Predictions of a model fitted to DFT for real and hypothetical materials (not calculations):

ML-r²SCAN+rVV10 with HSE06 band edges run on CaPdF6(01-12) covered by SrO(100) finished: valence band discontinuity ΔEv (positive if higher in SrO) = 2.85 eV